These calculated values have been blurred a little, so none is exact.

The average segregation energy per defect obtained with approximate r2SCAN for a Σ13(134) iridium grain boundary with F substituted at the spacious site, O substituted at the compressed site and one C atom in interstitial void 3 is about -1.23 eV.
For the junction between SrTiO₃ and BiAl₀.₂₅Sc₀.₇₅O₃, pseudomorphic on SrTiO₃(001), approximate dielectric-dependent hybrid + SOC gives the valence band offset of the first layer with respect to the second layer as about -0.6 eV.
Next is Be_Ga–Ca_Ga in beta-Ga₂O₃ (remark: the host may rearrange around Be_Ga–Ca_Ga(+1)), where approximate HSE06 puts the E_bind (positive means attraction) for Fermi level at the host's own trapped hole's level at about 0.97 eV.
The dopant energy at the interface relative to that in bulk In₀.₂₅Ga₀.₇₅N for Cl as an interstitial at the interface of In0.25Ga0.75N on GaN(0001) (2.85×10¹⁴ per cm²), according to approximate HSE06, is -0.33 eV.
Result for vacancy-assisted diffusion of substitutional Sc on In sites in bixbyite In₂O₃ (3- charge state), approximate HSE06 level, Em (3D): about 2.2 eV.
System: In in place of Ge or Si at the interface of Si0.5Ge0.5 on Ge(001) (0.78×10¹⁴ per cm²) (remark: the alloy is an ordered stand-in); functional: approximate r2SCAN; dopant segregation energy (interface minus Ge bulk): about -0.05 eV.
The approximate HSE06 value of the (1-/2-) defect level above the top of the valence band for B_Ga–v_Ga in GaN (remark: B_Ga–v_Ga can rearrange into a lower defect) is about 1.5 eV.
At the approximate HSE06 level, the metastable (0/1-) defect level below the bottom of the conduction band for Sn_Hf–Ta_Hf in m-HfO₂ is about 0.71 eV.
For vacancy-assisted diffusion of substitutional Te on Si sites in 3C-SiC (1+ charge state, unpaired electrons: 1), the Em (3D) at the approximate r2SCAN level of theory is about 5.5 eV.
For the 2D heterostructure BiClTe/WSeTe, the conduction band offset of the top layer with respect to the bottom layer expected from approximate r2SCAN+rVV10 with HSE06 band edges is about -1.64 eV.
Approximate HSE06 E_bind (positive means attraction) for Fermi level in the middle of the gap for Ge on Ga's site next to Sn on Ga's site in wurtzite GaN (P63mc): about -0.7 eV.
If approximate HSE06 is used for Cl as an interstitial at the interface of Si0.5Ge0.5 on Si(110) (1.19×10¹⁴ per cm²) (remark: the alloy is an ordered stand-in), the resulting dopant energy at the interface relative to that in bulk Si₀.₅Ge₀.₅ is about 0.0 eV.
Approximate r2SCAN+rVV10 with HSE06 band edges valence band offset of the bottom layer with respect to the top layer for the 2D heterostructure BN/Ca(OH)₂ (remark: this method failed a lab check: barrier for holes): 0.50 eV.
Result for the Ru host with Sn solute at T = 450 K, approximate r2SCAN level, segregation energy at the most favorable site: about -0.95 eV.
The approximate r2SCAN number for the dopant energy in bulk In₀.₅Ga₀.₅As relative to bulk InP of substitutional B on the Ga or In site at the In₀.₅Ga₀.₅As/InP(001) heterointerface (1.43×10¹⁴ atoms/cm²) is -0.01 eV.
What does approximate r2SCAN+rVV10 give for the unrelaxed work of separation W_sep of 1L-MoSi₂N₄ in contact with Ni(100)? 1.34 J m-2.
